Machine-learning estimates, not calculations

crystal & space group & case & functional & result \\
\hline
C & Fd-3m & complex of a tungsten atom occupying a carbon site and interstitial manganese & ML-predicted HSE06 & charge-conserving binding energy for W_C(-1) + Mn_i(0) → W_C–Mn_i(-1) 3.61 eV \\
fluorite CeO2 & - & N_O-Ce_i complex & ML-estimated HSE06 & complex binding energy for total charge 0 0.75 eV \\
3C-SiC & - & substitutional Cl on the C site and the N-on-C substitution on neighbouring sites & ML-estimated HSE06 & charge-conserving binding energy for Cl_C(+1) + N_C(+1) + e⁻ → Cl_C–N_C(+1) 0.05 eV \\
quartz-type GeO2 & - & complex of C replacing an O atom and K replacing a Ge atom & ML-HSE06 & binding energy (positive if they attract) (between neutral defects) 6.05 eV \\
wurtzite GaN & - & Zn in place of one Ga atom beside substitutional Ti on the Ga sublattice & surrogate HSE06 & complex binding energy for total charge 0 0.62 eV \\
zinc-blende GaAs & - & Li on Ga's site next to Se on As's site & ML-HSE06 & binding energy for all-neutral constituents 2.12 eV \\
silicon & - & substitutional Li on the Si site immediately neighbouring substitutional Sb on the Si site & ML-HSE06 & binding energy of the 0 complex 1.01 eV \\
bulk 2H-MoS2 & - & 1NN complex of interstitial S with Zn substituting for Mo & estimated HSE06 & binding energy (positive if they attract) (Fermi level at mid-gap) 1.96 eV \\
cubic Sc2O3 & Ia-3 & N on the O sublattice as a nearest neighbour of Br on the O sublattice & ML-predicted HSE06 & binding energy in the neutral charge state 3.45 eV \\
sphalerite ZnSe & - & single H interstitial paired with one S atom in place of a host Se atom at nearest-neighbour distance & estimated HSE06 & E_B (neutral) 0.23 eV \\
HfZrO4 & Pc & Te occupying one O site adjacent to the P_O substitutional defect, an ordered alloy & ML-estimated HSE06 & binding energy of the +5 complex 1.38 eV \\
hafnon, HfSiO4 & - & complex of P substituting for Hf and a C atom at an interstitial site & surrogate HSE06 & pair binding energy at total charge +3 1.94 eV \\
wurtzite AlN & - & nearest-neighbour pair of a single C interstitial and interstitial N & surrogate HSE06 & pair binding energy for a Fermi level at the valence band's top -0.47 eV \\
low quartz (SiO2) & - & K on Si's site next to interstitial Fe & estimated HSE06 & binding energy of the neutral pair 5.74 eV \\
cubic BAs & F-43m & As on B's site next to K on B's site & surrogate HSE06 & Fermi-level-dependent binding energy at the conduction band's bottom 0.3 eV \\
cassiterite (SnO2) & - & N on O's site next to interstitial Co & ML-estimated HSE06 & binding energy (positive if they attract) (Fermi level at the conduction band's bottom) 0.92 eV \\